Crystal; Space group; Functional; Result
orthorhombic MgCo3Ge2(001) slab; Pmma; ML-r2SCAN; workfunction 4.1 eV
trigonal SrMgIO6; P312; ML-HSE06; predicted band gap E_g 0.0 eV